Please note that all values here are machine-learned estimates of the indicated method's results, not actual calculations or measurements. Some random noise has been added.

With surrogate r2SCAN, the best-site segregation energy (interface minus semiconductor interior) for the Ru interstitial in the interfacial region of Cu/Si(001) (remark: an idealized interface) is -2.2 eV.
Method: surrogate HSE06; property: association energy (energy released on pairing, with all species neutral); structure: the nearest-neighbour configuration of the Ge-on-Y substitution and W substituting for Y in bixbyite Y2O3; value: 1.4 eV.
Evaluating the total neutral-cluster binding energy for a vacancy decorated with two As and two P on adjacent substitutional sites in Si (Fd-3m) with surrogate HSE06 gives 7.0 eV.
Turning to the Sn(100)/wurtzite-type GaN(10-10) boundary decorated with a sheet density of 6.1e14 B atoms per cm² (remark: not checked against measurements), the surrogate r2SCAN work of separation (relaxed separated slabs minus the joined interface, per unit area, with the impurity on its preferred side) amounts to 1.02 J/m².
As for Co at a site normally held by Si with a single H atom replacing Si as its nearest neighbour in Si (Fd-3m), the pair dissociation energy (energy needed to split the neutral pair into isolated neutral defects) with surrogate HSE06 comes out at about 1.40 eV.
System: the Li-on-Ge substitution and Co substituting for Ge in adjacent positions in the Ge lattice; functional: surrogate HSE06; neutral complex binding energy: 0.8 eV.
For V-ended A15-type V3Si(001) coated with Mo(110), with 5.7e14 C atoms per square centimetre at the boundary (remark: this method has passed no lab check, and failed one on pairs that react), surrogate r2SCAN+rVV10 gives the interfacial work of separation (both surfaces relaxed, impurity retained by the one that binds it more strongly) as 4.47 J/m2.
The pair dissociation energy (energy needed to split the neutral pair into isolated neutral defects) obtained with surrogate HSE06 for an extra Ti atom between lattice sites and a substitutional Bi atom side by side in Ge is 0.2 eV.
In the surrogate r2SCAN description of an interface holding 10.0 atoms of C per square nanometre between Sn(100) and NbO(110) (niobium monoxide structure) (remark: not checked against measurements), the film-substrate work of separation (including relaxation, with the impurity remaining on the surface where it is more stable) is 0.8 J/m2.
The entry for the V(110)/Hf-ended orthorhombic perovskite-type SrHfO3(101) interface with 1.1e15 N atoms per square centimetre (remark: not checked against measurements) records the surrogate r2SCAN work of separation as 1.3 J/m2.
The work of separation after relaxation for RuSi(110) (caesium chloride structure) covered first with F impurities at 7.2e14 cm⁻² and then with Os(0001) (remark: this method has passed no lab check, and failed one on pairs that react), according to surrogate r2SCAN+rVV10, is about 0.95 J/m2.
Modelling the first-neighbour pair formed by the C_i defect and one H atom in an interstitial position in quartz-type GeO2 with surrogate HSE06, one finds that the complex binding energy (sum of the two neutral formation energies minus that of the neutral pair) is 3.0 eV.
Property: bulk-to-interface segregation energy; system: Bi substituting for Si at the TaV2/Si(110) interface (remark: an idealized interface); surrogate r2SCAN value: -0.70 eV.
Our surrogate r2SCAN estimate of the best-site segregation energy (interface minus semiconductor interior) for a single Pt interstitial sitting between the amorphous Ga2O3 film and the Si3Ge(001) surface (remark: an idealized interface; a learned potential made the glass) is -0.6 eV.
Surrogate HSE06 | the nearest-neighbour pair of interstitial N and Sr occupying one Si site in β-Si3N4 (remark: all defects neutral) | binding energy | 3.8 eV
For the defect-pair binding energy of a defect pair in ZnTe with the Fe interstitial next to As on the Zn sublattice (remark: all defects neutral), surrogate HSE06 yields 1.94 eV.
Q: What is the surrogate r2SCAN interface segregation energy (lowest-energy interface site minus semiconductor bulk site) for an interface between amorphous CaO and Si(001) containing the Ti_i defect (remark: an idealized interface; a learned potential made the glass)? A: about -0.46 eV.
